- CaPdBO (P4/nmm): ML-DFT (r2SCAN) R at λ = 650 nm 36.8 %
- tetragonal Ca2FeRuBi2 (P-4m2, tetragonal): ML-r²SCAN+rVV10 magnetisation μ_0M 0.005 T